crystal & space group & method & conduction spin splitting [meV] \\
\hline
Cu2CdZn4GeTe4Se4 & P-1 & ML-r2SCAN + SOC & 1.0 \\
C11H10N2 & P-1 & ML-r2SCAN + SOC & 0.0 \\
U2MnPbO8 & I-4m2 & ML-r2SCAN + SOC & 2.4 \\
SbH4Cl & P4/nmm & ML-r2SCAN + SOC & 0.0 \\
CaBr12Sb2 & Imma & ML-r2SCAN + SOC & 0.0 \\
In3SbS4 & C2/m & ML-r2SCAN + SOC & 0.0 \\
Ca3BaO4 & P6_3/mmc & ML-r2SCAN + SOC & 0.0 \\
C8H6BrTcO2 & P2_12_12_1 & ML-r2SCAN + SOC & 0.8 \\